Estimates from a network trained on simulations for materials that may not exist

| compound | symmetry | system | functional | remark | result |
|---|---|---|---|---|---|
| trigonal C3 O15 Pa1 Sr4 Zr1 | P-31c, trigonal | - | ML-DFT-r2SCAN | - | hole effective mass 29 m0 |
| AgScMo2O8 | P2/c | - | an ML model of an optimally tuned hybrid with spin-orbit coupling | - | estimated band gap Eg 3.3 eV |
| TiIrSi | P-62m | (10-10) surface | ML-DFT-r2SCAN | - | surface energy 2.5 J/m2 |
| monoclinic Al1 Rb3 S3 | C2/m, monoclinic | - | ML-r²SCAN and r²SCAN+rVV10 | - | ε(0) 7 |
| SnOS | P-6m2 | Zn on Sn's site | ML-r²SCAN+rVV10 with HSE06 band edges | further charges may be stable | trap level Et − Ev (-/0) 0.8 eV |
| triclinic Br2 Ga2 I2 Rb1 Te2 | P-1, triclinic | - | ML-r²SCAN+rVV10 | - | effective mass of electrons 1.1 m0 |
| triclinic Co2 La1 O8 Te2 | P-1, triclinic | (001) facet, from the bulk band edges | ML-DFT-HSE06 | - | valence band maximum below the vacuum level 6.0 eV |
| amorphous B60Al12Hf16Cu12 | - | - | ML-DFT-r2SCAN | a learned potential made the glass | density (d) 7.6 g/cm3 |
| V2Si2NiMo2Ir | P-62m | Ir and Mo on each other's sites, charge: 0 | ML-DFT-r2SCAN | - | total energy change on exchanging the positions of two nearby atoms 0.6 eV |
| monoclinic Ag2 As2 Cu1 K1 Na2 | C2/m, monoclinic | V_{As}⁰ center, As-rich | ML-DFT-r2SCAN | - | defect formation enthalpy ΔHf 2.6 eV |
| amorphous (SiO2)0.564(Ta2O5)0.282(MgO)0.154 | - | - | ML-DFT-r2SCAN | a learned potential made the glass | formation energy per atom -2.9 eV atom⁻¹ |
| monoclinic Au2 F8 Sr1 | P2_1/c, monoclinic | Li_{Sr} center | ML-DD-RSH-CAM | further charges may be stable | trap level Et − Ev (-/0) 2.9 eV |
| tetragonal In2 Po4 Ra1 | I422, tetragonal | (001) facet, from the bulk band edges | ML-DFT-HSE06 | - | valence band maximum below the vacuum level 4.4 eV |
| Zr(0001) deposited on rhombohedral trifluoride-type AlF3(01−12) | - | - | ML-r²SCAN+rVV10 | this method failed a lab check | work of interfacial separation per unit area 1.3 J/m2 |
| tetragonal YVO4(110)/tetragonal FeF2(110) heterojunction | - | - | ML-r²SCAN+rVV10 with HSE06 band edges | - | ΔEv (YVO4 relative to FeF2) -2.4 eV |
| Zr52Fe38Cu10 glass (at.%) | - | - | ML-DFT-r2SCAN | a learned potential made the glass | density (d) 7.1 g/cm3 |
| NdMn3Cr4O12 | Im-3 | - | ML-DFT-HSE06 | 4f levels left out | estimated band gap Eg 3.4 eV |
| tetragonal ZrGeO4(001)/trigonal SnS2(0001) heterojunction | - | - | ML-r²SCAN+rVV10 with HSE06 band edges | - | ΔEv (ZrGeO4 relative to SnS2) -1.5 eV |
| monoclinic Mg2 Pt23 Ti3 | P2/m, monoclinic | - | ML-DFT-r2SCAN | - | shear elastic modulus 92 GPa |
| ErCoSb | F-43m | - | ML-DFT (LDA) | - | K0 115 GPa |
| GaN(0001) [P6_3/mmc] covered by orthorhombic CsS(011) | - | - | ML-r²SCAN+rVV10 | this method failed a lab check | interface separation energy 0.3 J/m2 |
| Ti(0001) on YVO4(110) (zircon structure) | - | - | ML-r²SCAN+rVV10 | this method failed a lab check | work of interfacial separation per unit area 2.9 J/m2 |
| Cs2NaBiCl6 | P63/mmc | - | ML-r²SCAN+rVV10 | - | estimated band gap Eg 4.1 eV |
| cubic Al1 Co1 Fe1 Mn1 | F-43m, cubic | (110) facet | ML-DFT-r2SCAN | - | energy of adsorption of H2O (r²SCAN meta-GGA) -0.7 eV |